ML-r²SCAN+rVV10 gives a fergusonite NdNbO4(0 2 1) slab (remark: 4f levels left out) an ionization potential of 5.8 eV.

ML-r²SCAN+rVV10 predicts that TiSi2(010) [Fddd]/As2Te3(100) [C2/m] (remark: this method failed a lab check) has a work of separation of 1.0 J/m².

ML-DFT (r2SCAN) predicts that amorphous Al42Y41S17 oxide (remark: a learned potential made the glass) has a formation energy of -3.3 eV/atom.

ML-DFT (r2SCAN) gives a CdZr2O5(0 1 1) slab [No. 62] a surface energy of 1.0 J/m².

ML-r²SCAN+rVV10 with HSE06 band edges gives NbS2/1L ZrS2 (remark: this method failed a lab check) an electron barrier of 1.1 eV.

ML-hybrid DFT (HSE06) predicts that a Ga2TeS(1 0 0) slab [No. 58] (from the bulk band edges) has an ionization potential of 5.6 eV.

ML-r²SCAN+rVV10 gives F-43m InP(110) on I-42d CuInS2(101) (remark: this method failed a lab check) a work of separation of 0.9 J/m².

ML-r²SCAN+rVV10 gives amorphous Sb51Sn8Se41 (remark: a learned potential made the glass) a formation energy of -0.1 eV/atom.

ML-hybrid DFT (HSE06) predicts that Y2MnSnS6 [No. 14] has a predicted band gap of 1.6 eV.

ML-r²SCAN with HSE06 band edges predicts that interstitial H in Si [No. 191] (remark: further charges may be stable) has a transition level above valence band (+1/0) of 0.6 eV.

ML-hybrid DFT (HSE06) predicts that Cd4GdTc3O12 [No. 12] has a predicted band gap of 1.3 eV.

ML-r²SCAN and r²SCAN+rVV10 predicts that MgSc2Se4 [No. 160] has an electronic permittivity of 6.7.

ML-r²SCAN+rVV10 predicts that Bi4As2S3 [P-3m1] has a bulk modulus of 41 GPa.

ML-DFT (r2SCAN) predicts that the (10-10) surface of Zr3O [P-31c] has a surface energy of 1.9 J/m².

ML-hybrid DFT (HSE06) predicts that the (011) surface of BaGeO3 [P21/c] (from the bulk band edges) has an ionization potential of 6.2 eV.

ML-r²SCAN+rVV10 gives melt-quenched amorphous Nb0.34Se0.34Te0.32 (remark: a learned potential made the glass) a formation energy of -0.5 eV/atom.

ML-r²SCAN with HSE06 band edges predicts that a Zr3Ir contact to AlN(0001) (remark: this method failed a lab check) has an electron barrier of 2.8 eV.

ML-r²SCAN+rVV10 with HSE06 band edges predicts that a Co2Al9(001) [P21/c]/VFeSb(110) [F-43m] stack (remark: this method failed a lab check) has an electron barrier of 0.6 eV.

ML-DFT (r2SCAN) predicts that a SrCa3La8Si24(1 1 6) slab [No. 107] has a work function of 3.7 eV.

ML-DFT (r2SCAN) gives SrSc2TiS6 [No. 15] a predicted band gap of 1.3 eV.

ML-r²SCAN+U gives Ba4UGe8O20 [No. 14] a mean electron mass of 2.0 electron masses.

ML-DFT (r2SCAN) predicts that Al3Zn3Sn2P2Au2 [No. 69] has a bulk modulus of 83 GPa.

ML-hybrid DFT (HSE06) gives tetragonal Y2Ge2O7 an electronic permittivity of 3.3.

ML-r²SCAN+rVV10 gives melt-quenched amorphous ZnSnInOx (Zn:Sn:In = 51:27:22) (remark: a learned potential made the glass) a formation energy of -1.7 eV/atom.

ML-DFT (r2SCAN) gives a VRh contact to Ga2AsP(001) an interface energy of 0.3 J/m².

ML-hybrid DFT (HSE06) gives a Co-on-H substitution in C2H9N4O4P [No. 9] (remark: further charges may be stable) a transition level above valence band (0/-1) of 4.6 eV.

ML-DFT (r2SCAN) gives a Hf4Nb2Si2Ge3(1 1 1) slab [No. 6] a work function of 4.3 eV.

ML-DFT (r2SCAN) predicts that SnNpO4(OH)2 [No. 2] has a hole mass of 7 m_e.

ML-DFT (r2SCAN) predicts that Zr4VNi3S12 [No. 74] (remark: without LO-TO splitting) has a top optical phonon of 372 cm⁻¹.

ML-r²SCAN+U predicts that KCPtO4 [No. 74] (remark: without LO-TO splitting) has a top optical phonon of 1469 cm⁻¹.

ML-DFT (r2SCAN) predicts that Ca2MnPd3As4 [No. 115] has a bulk modulus of 91 GPa.

ML-r²SCAN with hybrid band edges gives amorphous Mg0.9Al0.1O1.05 on GaAs (remark: a learned potential made the glass; this method failed a lab check) an electron barrier of 1.6 eV.